# Output of a DFT surrogate

When RaAlF5 (space group P21, #4) is calculated with ML-r2SCAN shifted to the HSE06 gap, the direct-transition absorption onset at α = 10 × 10⁴ cm⁻¹ is 10.3 eV.
When YNi2SiGe (space group P4/nmm, #129) is calculated with ML-r2SCAN meta-GGA, the −ε_1/ε_2 at 633 nm is 0.1.
We ran ML-r2SCAN shifted to the HSE06 gap on MgBe2TeO6 (space group C2/c) and found that its optical anisotropy Δn (589 nm) is 0.05.
When Ag2InAlSe4 (space group I-4, #82) is calculated with ML-r2SCAN+rVV10, the estimated minimum vertical gap between the valence and conduction bands is 1.0 eV.
When GeAs3(PO4)6 (space group R3, #146) (T = 300 K) is calculated with ML-r2SCAN meta-GGA, the percent 4-phonon contribution to τ⁻¹ of heat-carrying phonons is 26.
When Rb6Li3As2PS12 (space group Pmc21, #26) is calculated with ML-r2SCAN+rVV10 shifted to the HSE06 gap, the estimated excess of the optical onset over the energy gap is 0.23 eV.
When the junction between In0.5Ga0.5As0.0625Sb0.9375 and AlSb, coherently strained to (001)-oriented GaSb is calculated with ML-HSE06 + spin-orbit coupling, the estimated E_g(AlSb) is 1.5 eV.
We ran ML-r2SCAN+rVV10 shifted to the HSE06 gap on GeSb2O5 (space group Pnma, #62) and found that its Δn(λ → ∞) is 0.10.
When Sr5SnNb36O96 (space group Pm, #6) is calculated with ML-r2SCAN meta-GGA, the atomization energy per atom is 6.7 eV atom⁻¹.
We ran ML-r2SCAN meta-GGA on SrCaMg2F8 (space group I-4) and found that its real part of the refractive index is 1.43.
When Ag2MgSnPo4 (space group I-42m) (at 300 K) is calculated with ML-r2SCAN+rVV10, the 90% quantile of the κ_L-weighted phonon frequency distribution is 62 cm⁻¹.
We ran ML-r2SCAN meta-GGA on TlGeSbO6 (space group P312) and found that its electron effective mass along [001] is 0.20 m_0.
When CaBe3O4 (space group Cm, #8) is calculated with ML-r2SCAN meta-GGA, the piezoelectric voltage constant g_33 maximized over crystal orientation is 88 mV m/N.
We ran ML-r2SCAN meta-GGA on PtZn2 (space group Pnma, #62) and found that its ε_2^inter(1.5 eV) is 21.
We ran ML-r2SCAN meta-GGA on Zr2Co3Sn2 (space group R3m, #160) and found that its elastic constant C12 is 86 GPa.
When FeRh3Zn2 (space group P4/mmm, #123) is calculated with ML-r2SCAN meta-GGA, the imaginary part of the dielectric function at 633 nm is 25.